Compound; Theory; Free energy of segregation to grain boundaries [eV]
W host with C solute at T = 600 K; ML-DFT-r2SCAN; -2.8
Cu host with S solute at T = 750 K; ML-DFT-r2SCAN; -0.9
Al host with Pd solute at T = 450 K; ML-DFT-r2SCAN; -0.4
Tl in hcp Co at 650 K; ML-DFT-r2SCAN; -0.8
Te dissolved in Co (hcp) at 850 K; ML-DFT-r2SCAN; -0.7
Na in Ru at 750 K; ML-DFT-r2SCAN; -0.9
Cu host with Tc solute at T = 650 K; ML-DFT-r2SCAN; -0.3
Zr in Rh at 450 K; ML-DFT-r2SCAN; -0.6